# Estimates from a network trained on simulations for possibly hypothetical materials

Task: estimate the ML-r²SCAN+U result for VAsO$_{4}$F [P2/c, No. 13].
Answer: estimated change in band gap per unit volumetric strain 1.00 eV

Q: What does ML-DFT-r2SCAN give for V$_{3}$SbSe$_{9}$ [Cc, No. 9]?
A: The estimated change in band gap per unit volumetric strain is 1.31 eV.

Task: estimate the ML-r²SCAN+U result for BiMoF6 [R-3].
Answer: estimated change in band gap per unit volumetric strain -0.12 eV

Q: What does ML-r²SCAN+rVV10 give for BiHfNaO$_{4}$ [P$\bar{3}$, No. 147]?
A: The estimated change in band gap per unit volumetric strain is 0.95 eV.

Q: What does ML-DFT-r2SCAN give for LaIn$_{3}$B$_{4}$O$_{12}$ [R32, No. 155]?
A: The estimated change in band gap per unit volumetric strain is -7.99 eV.

Task: estimate the ML-DFT-r2SCAN result for PSiO$_{4}$F [P$\bar{1}$, No. 2].
Answer: estimated change in band gap per unit volumetric strain -5.69 eV

Q: What does ML-r²SCAN+rVV10 give for AuInSnSe3 [Cmcm]?
A: The estimated change in band gap per unit volumetric strain is 4.53 eV.

Task: estimate the ML-DFT-r2SCAN result for FeOS [P2$_{1}$/c, No. 14].
Answer: estimated change in band gap per unit volumetric strain 1.03 eV

Task: estimate the ML-r²SCAN+U result for K3ZnO4 [P-1].
Answer: estimated change in band gap per unit volumetric strain -0.31 eV

Q: What does ML-DFT-r2SCAN give for ZrSr$_{3}$Ge$_{2}$O$_{9}$ [C2/m, No. 12]?
A: The estimated change in band gap per unit volumetric strain is -9.84 eV.

Q: What does ML-DFT-r2SCAN give for Ag$_{2}$SrF$_{4}$ [I4$_{1}$/a, No. 88]?
A: The estimated change in band gap per unit volumetric strain is 0.64 eV.

Q: What does ML-DFT-r2SCAN give for KCoMo2O8 [I-4m2]?
A: The estimated change in band gap per unit volumetric strain is 0.04 eV.

Task: estimate the ML-DFT-r2SCAN result for Al$_{4}$CaS$_{7}$ [Pmn2$_{1}$, No. 31].
Answer: estimated change in band gap per unit volumetric strain 2.24 eV

Task: estimate the ML-r²SCAN+rVV10 result for AlBe$_{2}$ZnLiS$_{5}$ [Cmc2$_{1}$, No. 36].
Answer: estimated change in band gap per unit volumetric strain 2.03 eV

Task: estimate the ML-r²SCAN+rVV10 result for ordered CuTe$_{0.5}$S$_{1.5}$ [Cmc2$_{1}$, No. 36].
Answer: estimated change in band gap per unit volumetric strain 0.95 eV

Task: estimate the ML-DFT-r2SCAN result for TaAlPtO$_{6}$ [P4$_{2}$nm, No. 102].
Answer: estimated change in band gap per unit volumetric strain -2.27 eV

Q: What does ML-r²SCAN+U give for Mn$_{3}$Ca$_{2}$SrF$_{16}$ [Fdd2, No. 43]?
A: The estimated change in band gap per unit volumetric strain is 0.74 eV.

Q: What does ML-r²SCAN+rVV10 give for Ba5PH15C6O9 [Pmn21]?
A: The estimated change in band gap per unit volumetric strain is -0.51 eV.

Task: estimate the ML-r²SCAN+rVV10 result for Ge$_{13}$H$_{20}$O$_{2}$ [Cc, No. 9].
Answer: estimated change in band gap per unit volumetric strain 0.84 eV

Q: What does ML-r²SCAN+rVV10 give for ZnMgTeS [R$\bar{3}$m, No. 166]?
A: The estimated change in band gap per unit volumetric strain is -0.88 eV.

Task: estimate the ML-DFT-r2SCAN result for YCrSi2P2O12 [P-1].
Answer: estimated change in band gap per unit volumetric strain -3.31 eV

Q: What does ML-DFT-r2SCAN give for Bi$_{6}$ZnSe$_{20}$Sb$_{4}$ [P1, No. 1]?
A: The estimated change in band gap per unit volumetric strain is 1.11 eV.

Q: What does ML-DFT-r2SCAN give for ZnGa4Hg2SeO11 [P-4]?
A: The estimated change in band gap per unit volumetric strain is -2.25 eV.

Q: What does ML-r²SCAN+rVV10 give for K4PbSnGe2 [I-4, tetragonal]?
A: The estimated change in band gap per unit volumetric strain is 0.10 eV.

Task: estimate the ML-DFT-r2SCAN result for B$_{4}$Cu$_{3}$MoO$_{12}$ [P2$_{1}$/m, No. 11].
Answer: estimated change in band gap per unit volumetric strain 1.12 eV

Task: estimate the ML-DFT-r2SCAN result for ZnNdSbO [P2$_{1}$/c, No. 14] (remark: 4f levels left out).
Answer: estimated change in band gap per unit volumetric strain 0.60 eV

Q: What does ML-DFT-r2SCAN give for Al$_{2}$ZnSiO$_{6}$ [C2/c, No. 15]?
A: The estimated change in band gap per unit volumetric strain is -0.28 eV.

Q: What does ML-DFT-r2SCAN give for Ru$_{2}$MgCa$_{6}$O$_{12}$ [C2/m, No. 12]?
A: The estimated change in band gap per unit volumetric strain is 0.69 eV.

Q: What does ML-DFT-r2SCAN give for Sc$_{3}$CeS$_{6}$ [P2$_{1}$/m, No. 11]?
A: The estimated change in band gap per unit volumetric strain is 4.14 eV.

Q: What does ML-r²SCAN+rVV10 give for C$_{7}$H$_{11}$TiN$_{5}$O$_{7}$ [P$\bar{1}$, No. 2]?
A: The estimated change in band gap per unit volumetric strain is 0.75 eV.

Task: estimate the ML-DFT-r2SCAN result for CuRa$_{2}$Si$_{2}$O$_{7}$ [C2, No. 5].
Answer: estimated change in band gap per unit volumetric strain -0.17 eV